Within ML-r2SCAN+rVV10, Ta4Al3MoS9 (P2/m, no. 10) is found to have a formation enthalpy of -1.07 eV/atom.